Properties predicted by machine learning for real and hypothetical materials (not calculations):

Formula & Symmetry & Method & Remark & Highest zone-center phonon frequency [cm⁻¹] \\
\hline
As2Te3 & R-3m, No. 166 & ML-r2SCAN+rVV10 & without LO-TO splitting & 204 \\
barium hafnium titanium oxide (Ba7HfTi6O21) & R3, No. 146 & ML-r2SCANh & without LO-TO splitting & 803 \\
Ca2Mg(CO3)3 & P-3c1, No. 165 & ML-DFT-r2SCAN & without LO-TO splitting & 1505 \\
ordered In0.5Al0.5S & Pmm2, No. 25 & ML-r2SCAN+rVV10 & without LO-TO splitting & 472 \\
sodium yttrium chloride (Na3YCl6) & P2_1/c, No. 14 & ML-r2SCAN+rVV10 & without LO-TO splitting & 287 \\
BaAc2O4 & P1 & ML-DFT-r2SCAN & without LO-TO splitting & 496 \\
Ba2FeO3Br & P4/nmm, No. 129 & ML-r2SCAN+U+rVV10 & without LO-TO splitting & 600 \\
ordered WSe0.5S1.5 & Pm, No. 6 & ML-r2SCAN+rVV10 & without LO-TO splitting & 434 \\
potassium lithium nickel sulfide (KLiNi2S4) & P31m, No. 157 & ML-r2SCAN+U & without LO-TO splitting & 433 \\
CoSb2O4 & P42/mbc & ML-r2SCAN+U & without LO-TO splitting & 732 \\
BaTePb2Se2O12 & I-4m2, No. 119 & ML-PBEsol+U & without LO-TO splitting & 858 \\
Ni8Ge8As18P3Au & P-3m1, No. 164 & ML-DFT-r2SCAN & without LO-TO splitting & 378 \\
Sr3SeO6 & R-3 & ML-r2SCANh & without LO-TO splitting & 712 \\
La4Al8Ag3Ge3Sb9 & P-43m, No. 215 & ML-DFT-r2SCAN & without LO-TO splitting & 309 \\
Ga4O3F5 & Cmcm, No. 63 & ML-r2SCAN+U & without LO-TO splitting & 755 \\
BiSbS3 & P2_1/m, No. 11 & ML-r2SCAN+rVV10 & without LO-TO splitting & 305 \\